Properties predicted by machine learning (not first-principles results):

a-SiBaAlO$_x$N$_y$ (Si:Ba:Al = 74:22:4, O:N = 84:16)
functional: ML-r²SCAN+rVV10
remark: a learned potential made the glass
Young's modulus: 71 GPa

Ca$_2$AuBi (P4/mmm), gold interstitial migration, path: the easiest
functional: ML-r²SCAN on a learned potential's paths
migration barrier: 0.19 eV

Zr$_2$Rh$_5$Pt (Pbam)
functional: ML-r2SCAN
plasma frequency: 5.09 eV

AlGeCu$_2$ (I4/mmm), (001)-oriented surface
functional: ML-r²SCAN+rVV10
surface energy: 0.91 J/m2

Sr$_2$Co(AsO$_4$)$_2$ (C2/m)
functional: ML-HSE06
electronic permittivity: 2.93

AlSi$_3$N$_5$ (P2$_1$/m), neutral missing aluminum atom, Al-rich regime
functional: ML-r2SCAN
formation energy: 8.33 eV

V(110) on CaWO4(001) (scheelite structure)
functional: ML-r²SCAN+rVV10 with HSE06 band edges
electron barrier: 1.13 eV

a-La$_{0.9}$B$_{0.1}$O$_{1.5}$
functional: ML-r²SCAN with HSE06's shift
remark: a learned potential made the glass; this method failed a lab check
estimated Tauc gap: 4.97 eV

polar orthorhombic ZrO$_2$, aluminum-on-zirconium substitution
functional: ML-HSE06
remark: further charges may be stable
transition level above valence band (+1/0): 0.89 eV

a-Si$_{0.53}$Hf$_{0.37}$La$_{0.1}$O$_{1.95}$
functional: ML-r²SCAN+rVV10
remark: a learned potential made the glass
density: 5.14 g/cm³

monolayer arsenene on Sn(100)
functional: ML-r²SCAN+rVV10 with HSE06 band edges
remark: this method failed a lab check
electron barrier: 0.70 eV

a-Ge$_{18}$Se$_{51}$Si$_{31}$
functional: an ML model of a learned potential
density: 3.60 g/cm³

RbLaSe$_2$ (R$\bar{3}$m), (10$\bar{1}$1)-oriented surface, from the bulk band edges
functional: ML-r²SCAN+rVV10
ionization potential: 4.67 eV

SnP$_2$ (P4$_3$2$_1$2)
functional: ML-r2SCAN
bulk modulus: 44.0 GPa

Ti$_2$NiOsSb$_2$ (I$\bar{4}$2d)
functional: ML-r2SCAN
remark: without LO-TO splitting
highest zone-center phonon: 273 cm-1

VRhAs (P$\bar{6}$2m)
functional: ML-r2SCAN
plasma frequency: 1.14 eV

monolayer ZrS2 on Rh(100)
functional: ML-r²SCAN+rVV10
unrelaxed work of separation: 2.31 J/m²

amorphous Zn63Te37 oxide
functional: ML-r2SCAN
remark: a learned potential made the glass
static dielectric constant: 15.4

Cu(001)/rutile-structured TiO$_2$(101)
functional: ML-r²SCAN+rVV10 with HSE06 band edges
electron barrier: 0.42 eV

SrV$_2$Bi$_4$RuO$_{14}$ (P2$_1$/m)
functional: ML-HSE06
estimated band gap: 2.25 eV

ZnRhF$_6$ (R$\bar{3}$), (10$\bar{1}$1)-oriented surface, from the bulk band edges
functional: ML-HSE06
ionization potential: 9.88 eV

TiV$_2$Al$_4$ (Immm)
functional: ML-PBEsol
formation energy: -0.32 eV/atom

LiAlSnS4 (P4322)
functional: ML-r2SCAN
estimated band gap: 1.78 eV

a-Al$_{0.5}$Ta$_{0.35}$Si$_{0.15}$O$_{1.925}$
functional: an ML model of a learned potential
density: 4.61 g/cm³

ZnPtF6 (P-1), (01-1) surface, from the bulk band edges
functional: ML-r2SCAN
ionization potential: 9.27 eV

SrPtAs$_2$O$_8$ (P$\bar{3}$m1)
functional: ML-r2SCAN
electron effective mass: 1.58 m_e

Na$_2$S(111)/ZnGeP$_2$(100)
functional: ML-r²SCAN+rVV10
remark: this method failed a lab check
work of separation: 0.43 J/m²

ML PtSe$_2$ in contact with ZrN(100)
functional: ML-r²SCAN+rVV10 with HSE06 band edges
remark: this method failed a lab check
electron barrier: 0.67 eV

a-ZrCaO$_x$N$_y$ (Zr:Ca = 92:8, O:N = 60:40)
functional: ML-r²SCAN+rVV10
remark: a learned potential made the glass
density: 5.36 g/cm³

Rb3TeF8 (I-42m), (110) surface
functional: ML-r2SCAN
surface energy: 0.16 J/m2

Cu$_2$NiS$_3$ (Imm2)
functional: ML-r2SCAN
plasma frequency: 3.29 eV

DyAsO$_4$ (I$\bar{4}$2m)
functional: ML-r2SCAN
shear modulus: 61 GPa